# Output of a DFT surrogate for possibly hypothetical materials (not simulated directly)

Q: What does ML-r2SCAN+U give for La2Co2TeSeO12 (space group P-1) (calculated at 300 K)?
A: The 50% thermal conductivity accumulation frequency is 62.4 1/cm.

Q: What does ML-r²SCAN give for Al2Bi9O14F5 (space group P-3m1) (calculated at 300 K)?
A: The 50% thermal conductivity accumulation frequency is 35.4 1/cm.

Q: What does ML-r²SCAN give for Zn3In2Fe4SeS11 (space group P1) (calculated at 300 K)?
A: The 50% thermal conductivity accumulation frequency is 35.5 1/cm.

Q: What does ML-r²SCAN give for ZrTe7Se8O32 (space group P1) (at 300 K)?
A: The 50% thermal conductivity accumulation frequency is 32.1 1/cm.